Machine-learning estimates for possibly hypothetical materials.

When Fe on Ge's site in CaGe2O5 in P-1 (in the growth that favours it most) is calculated with ML-r2SCAN with HSE06 band edges (remark: further charges may be stable), the formation energy with Fermi level in mid gap is 1.03 eV.
When substitutional F on the Te site in BiSiTe3 in P-31m (in the growth environment that most promotes this defect) is calculated with ML-r2SCAN+rVV10 with HSE06 band edges (remark: further charges may be stable), the formation energy with Fermi level in mid gap is 1.39 eV.
When substitutional Pm on the W site in tungsten sulfoselenide in P-3m1 (in the growth environment that most promotes this defect) is calculated with ML-r2SCAN+rVV10 with HSE06 band edges (remark: further charges may be stable), the formation energy with Fermi level in mid gap is 4.46 eV.
We ran ML-r2SCAN with HSE06 band edges on O on Br's site in Pb2(HoO3)Br in P321 (in the growth that favours it most) (remark: further charges may be stable) and found that its formation energy with Fermi level in mid gap is 1.13 eV.
When a S-on-Zn antisite in Zn3Te2S in Cc (in the growth environment that most promotes this defect) is calculated with ML-r2SCAN with HSE06 band edges (remark: further charges may be stable), the formation energy with Fermi level in mid gap is 2.68 eV.
When Zn on Mg's site in MgTe in P63/mmc (in the growth that favours it most) is calculated with ML-r2SCAN+rVV10 with HSE06 band edges (remark: further charges may be stable), the formation energy with Fermi level in mid gap is 0.75 eV.
We ran an ML model of the study of a defect (r2SCAN+rVV10, against HSE06's band edges, with one trapped carrier's self-interaction removed) on an interstitial H atom in W2NCl9 in P21/c (remark: further charges may be stable) and found that its defect's formation energy in mid-gap, under the growth that favours it is -0.01 eV.
When an interstitial H atom in Ca11Al14S32 in C2 (in the growth environment that most promotes this defect) is calculated with ML-r2SCAN with HSE06 band edges (remark: further charges may be stable), the formation energy with Fermi level in mid gap is 1.09 eV.